| Crystal | Space group | Case | Theory | Remark | (0/-) CTL above the VBM [eV] |
|---|---|---|---|---|---|
| strontium indium arsenide Sr3In2As4 | #15 | In_{i} center | ML-DFT-HSE06 | further charges may be stable | 1.2 |